Estimates, from a fitted model

For each compound: ML-estimated Youngs modulus [gigapascals]; ML-estimated highest phonon frequency [cm-1]
V5Ge2C3, 286 694
Ti0.6V0.4C, 475 710
Ta0.22Ti0.54V0.24Fe0.5C0.5, 286 658
Ta0.41Mn2.59 [No. 194], 216 328
Ti0.94V0.06C, 458 642
VMnW, 273 329
Si2Pt, 188 398
Pr3B2Pt2N3, 188 1029
Cr0.22Zr0.78N0.73, 304 571
Fe0.68Ni0.32, 146 293
NdAl0.97Si1.03, 145 407
CoH2TeO5, 102 2124
LaScFeClO4, 120 697
TiZr4CGe4, 224 476
Ti0.02V0.98C, 449 632
Fe0.9Si0.1, 207 359
Ag5Sn, 76 151
FeSbY, 109 227
Pt0.6Rh0.4, 271 214
Pt1.76Rh0.24Yb, 162 225
Ti0.06Ta0.94C, 514 657
MnCu2Ge, 86 205
Ti6GaGeC4, 303 688
Rb2LuCu6O12, 90 713